Estimated by a model fitted to DFT

Pbcn Rh2S3(001) on Fm-3m Mg2Sn(110) by estimated r²SCAN+rVV10 -> separation work 1.82 J/m^2